# Predictions of a model fitted to DFT for possibly hypothetical materials

ML-r²SCAN+rVV10 run on monolayer MoSi2N4 on Ag(100) finished: ideal work of separation (unrelaxed) = 0.43 J/m2
ML-r²SCAN with HSE06's shift run on glassy Hf20.2Si7.5Ta4.9O67.5 (remark: a learned potential made the glass; this method failed a lab check) finished: predicted Eg (Tauc) = 5.19 eV
ML-r²SCAN run on YSe on AlGaN2(000-1) finished: specific interface energy γi = 0.56 J/m2
ML-r²SCAN with HSE06 band edges run on C5H7Br2ClN2O (P21/c), oxygen interstitial (remark: further charges may be stable) finished: (0/+1) thermodynamic transition level above the valence band edge = 0.53 eV